A machine-learned model estimated all of the following values to approximate the stated functional; they are not calculations or measurements. Some random noise has been added.

The bulk-to-interface transfer energy (dopant energy at the best interface site minus that in the semiconductor) obtained with estimated r2SCAN for an interface between RhGe and Ge(001) containing the Zn-on-Ge substitution (remark: an idealized interface) is about -0.8 eV.
The entry for the Zr5Ge3 (Mn5Si3 type)/Si(001) heterointerface hosting an extra Sc atom between lattice sites (remark: an idealized interface) records the estimated r2SCAN segregation energy (dopant energy at the best interface site minus that inside the semiconductor) as -3.3 eV.
Note on interstitial Fe where Ga meets Si(001) (remark: an idealized interface): segregation energy (best interface site versus semiconductor bulk, negative values favour pile-up) with estimated r2SCAN is -1.4 eV.
In the estimated r2SCAN description of one Ag atom in an interstitial position placed at the Pt2Si-on-SiGe(001) interface (remark: an idealized interface), the interfacial dopant segregation energy is about -1.93 eV.
In the estimated r2SCAN description of one Ru atom in an interstitial position sitting between the ScPd3 film and the Si(001) surface (remark: an idealized interface), the segregation energy (dopant energy at the best interface site minus that inside the semiconductor) is -2.42 eV.
According to estimated r2SCAN, the interfacial dopant segregation energy for the Ta interstitial sitting between the Ca5Ge3 (relaxed from COD 1525750) film and the Ge(001) surface (remark: an idealized interface) equals about -1.4 eV.
In this work, the solute segregation energy (energy with the dopant at its preferred interface site less that with it in the semiconductor) for a single H interstitial at the plane of contact between FeB4 (relaxed from COD 1512396) and SiGe(001) (remark: an idealized interface) at the estimated r2SCAN level is -1.49 eV.
Estimated r2SCAN predicts the interfacial segregation energy for substitutional Zn on the Si site at the interface between NiGe and Si(111) (remark: an idealized interface) to be about -1.7 eV.
The estimated r2SCAN segregation energy (final minus initial energy as the dopant leaves the semiconductor interior for the best interface site) for an interface between ScRu and Ge(001) containing an extra Al atom between lattice sites (remark: an idealized interface) is about -2.93 eV.
Here the dopant segregation energy for one Ag atom in an interstitial position placed at the Ca (fcc)-on-SiGe(110) interface (remark: an idealized interface) is given by estimated r2SCAN as about -2.08 eV.
